Surrogate-model predictions

estimated HSE06 run on α-Al2O3, substitutional F on the O site adjacent to Cl at an interstitial site finished: complex binding energy for total charge +1 = 0.45 eV
surrogate HSE06 run on wurtzite AlN (space group P63mc), N_i interstitial beside a Be_Al substitution finished: energy released by the reaction Be_Al(-1) + N_i(0) → Be_Al–N_i(-1) = 0.94 eV
ML-estimated r2SCAN run on Ta, P(Ta) diffusing via V(Ta), bcc finished: hopping barrier for long-range diffusion = 1.14 eV
estimated HSE06 run on ZnTe, substitutional Y on the Zn sublattice diffusing with a Zn vacancy, q = -1, zinc-blende finished: hopping barrier for long-range diffusion = 1.55 eV
ML-HSE06 run on CuAu-type InGaAs2, Al on In's site next to B on Ga's site, an ordered alloy finished: binding energy (positive if they attract) (between neutral defects) = -0.08 eV
ML-HSE06 run on β-Si3N4, 1NN complex of Zn occupying one Si site with the Sb_Si substitutional defect finished: charge-neutral pair binding energy = 4.3 eV
ML-HSE06 run on wurtzite BeO, nearest-neighbor pair of the O vacancy and Cu at a Be site (remark: shallow levels aren't counted) finished: ε(-1/-2) − E_V = 8.72 eV
ML-HSE06 run on wurtzite GaN, Br-on-N substitution with the As_N substitutional defect as its nearest neighbour finished: binding energy (positive if they attract) (As_N(0) + Br_N(0) → As_N–Br_N(0)) = 0.17 eV
surrogate HSE06 run on diamond cubic Si, V_Si-Fe_i pair (remark: shallow levels aren't counted) finished: +1/0 thermodynamic level (from VBM) = 0.12 eV
ML-predicted HSE06 run on rutile GeO2 (space group P42/mnm), fluorine atom occupying an oxygen site next to substitutional tin on the germanium sublattice finished: fixed-charge binding energy (q = +1) = -0.04 eV
ML-estimated HSE06 run on SiGe, ordered as zinc blende (the real alloy is random), Li_i-Li_i pair finished: binding energy when E_F lies at the valence band's top = -0.27 eV
ML-predicted HSE06 run on germanium, nearest-neighbor pair of an extra, interstitial K atom and an extra, interstitial Cu atom (remark: shallow levels aren't counted) finished: transition level for +2/0 relative to the VBM = 0.68 eV
ML-HSE06 run on α-quartz SiO2, nearest-neighbour pair of substitutional Sn on the Si site and a vacancy left by a missing O atom finished: reaction energy gain for Sn_Si(-1) + v_O(-1) → Sn_Si–v_O(-2) = 2.14 eV
surrogate HSE06 run on zinc-blende CdTe, K interstitial beside a Be atom at an interstitial site (remark: shallow levels aren't counted) finished: thermodynamic charge transition level (+3/+1) from the valence band = 1.12 eV
ML-predicted r2SCAN run on SiC, interstitial Sc atom in charge state +3, 3C finished: energy barrier for diffusion (excluding formation) = 2.82 eV
surrogate HSE06 run on wurtzite ZnO, nearest-neighbour pair of Ca on the Zn sublattice and the Ag-on-Zn substitution finished: reaction energy gain for Ag_Zn(+1) + Ca_Zn(0) → Ag_Zn–Ca_Zn(+1) = 0.06 eV